Machine-learning estimates, not calculations

LuMg (100) on a CoGe$_2$ (110) substrate by ML-estimated r2SCAN+rVV10 -> work of separation W$_{sep}$ 3.72 J/m2